Estimates for ideal, clean interfaces

compound	functional	remark	separation work [J m⁻²]
Gd2BiO2 (101) [I4/mmm] on top of Co2MnSi (111) [Fm-3m]	ML-r²SCAN+rVV10	-	2.4
PtSe2 (0001) [P-3m1] on top of TaN (11-20) [P-6m2]	ML-r²SCAN+rVV10	-	1.6
LaRh (001) [Cmcm] on top of RuGa2 (001) [Fddd]	ML-r²SCAN+rVV10	this method failed a lab check: work of separation	2.6
ZrC (100) [Fm-3m] on top of ZnF2 (101) [P42/mnm]	ML-r²SCAN+rVV10	this method failed a lab check: work of separation	1.2